Within ML-r2SCAN+rVV10, monoclinic Nb$_{2}$BiO$_{7}$ (Pc) is found to have a ΔE$_{f}$ of -2.41 eV per atom.